The following values are all machine-learning estimates of the named functional's results, rather than calculations or measurements. Some random noise has been added.

Question: For an interface between ScNiSi and Si(001) containing the Ga-on-Si substitution (remark: an idealized interface), what is the segregation energy (energy change on moving the dopant from inside the semiconductor to its most stable interface site) in surrogate r2SCAN? Answer: -1.1 eV.
If surrogate r2SCAN is used for an extra Li atom between lattice sites at the interface between Ti3Cu4 and Si(110) (remark: an idealized interface), the resulting solute segregation energy (energy with the dopant at its preferred interface site less that with it in the semiconductor) is about -1.0 eV.
If surrogate r2SCAN is used for a single Bi atom replacing Si located at the Si(001)/amorphous Ga0.9Al0.1O1.5 boundary (remark: an idealized interface; a learned potential made the glass), the resulting segregation energy (best interface site versus semiconductor bulk, negative values favour pile-up) is about -1.08 eV.
Going by surrogate r2SCAN, the segregation energy per atom (most stable interface position minus a position inside the semiconductor) for a single Mo interstitial at the SiGe(001) face beneath a layer of Er5Si3 (Mn5Si3 type) (remark: an idealized interface) should be -2.5 eV.
For the minimum segregation energy (interface minus semiconductor interior, at the most favourable site) of Bi substituting for Si in the interfacial region of Gd (hcp)/SiGe(001) (remark: an idealized interface), surrogate r2SCAN yields -2.3 eV.
What does surrogate r2SCAN give for the best-site segregation energy of Se on the Ge sublattice at the interface of Mo3Si on Ge(001) (remark: an idealized interface)? -2.44 eV.
Surrogate r2SCAN segregation energy (best interface site versus semiconductor bulk, negative values favour pile-up) for Zn on a host lattice site at the junction of ScRh and SiGe(110) (remark: an idealized interface): -1.4 eV.
For a substitutional As atom at an interface site in the ZrCu5/Si(111) stack (remark: an idealized interface), we find the surrogate r2SCAN segregation energy per atom (most stable interface position minus a position inside the semiconductor) to be -1.0 eV.
The segregation energy (dopant energy at the best interface site minus that inside the semiconductor) that surrogate r2SCAN assigns to the Mn interstitial at the amorphous Al0.6Ti0.4O1.7/Si(001) interface (remark: an idealized interface; a learned potential made the glass) is 0.5 eV.
For one Na atom in an interstitial position at the interface of Ge(111) with an overlayer of MoSi2 (remark: an idealized interface), the surrogate r2SCAN best-site segregation energy (interface minus semiconductor interior) is 0.2 eV.
We report the surrogate r2SCAN best-site segregation energy for one Cl atom in an interstitial position at the buried interface of Ta2Co-covered Si(001) (remark: an idealized interface) as -3.7 eV.
System: an extra Pt atom between lattice sites at an interface site in the ZrPt3/Si(111) stack (remark: an idealized interface); functional: surrogate r2SCAN; segregation energy (final minus initial energy as the dopant leaves the semiconductor interior for the best interface site): -2.53 eV.
For the Sc5Si3 (Mn5Si3 type)/SiGe(001) heterointerface hosting an extra Zn atom between lattice sites (remark: an idealized interface), we find the surrogate r2SCAN segregation energy (minimum dopant energy over interface sites minus its energy within the semiconductor) to be about -2.1 eV.
We report the surrogate r2SCAN segregation energy per atom (most stable interface position minus a position inside the semiconductor) for the Pd interstitial at the interface between Hf3Si2 and Si(001) (remark: an idealized interface) as about -1.4 eV.
For a single Ta interstitial where Pt meets Si(001) (remark: an idealized interface), the segregation energy (negative when the best interface site is more stable than a site inside the semiconductor) at the surrogate r2SCAN level of theory is -2.57 eV.
Surrogate r2SCAN | the Ir (fcc)/Ge(001) heterointerface hosting a substitutional Ga atom (remark: an idealized interface) | segregation energy (negative when the best interface site is more stable than a site inside the semiconductor) | -0.4 eV
